formula & space group & method & result \\
\hline
trigonal Ta$_{2}$NiBa$_{3}$O$_{9}$ & P$\bar{3}$m1, No. 164 & ML-r2SCAN+U and HSE06 & static dielectric constant κ 27 \\
(102)-oriented monoclinic Ag$_{2}$TeO$_{2}$ surface & P2$_{1}$, No. 4 & ML-r²SCAN & work function 4.8 eV \\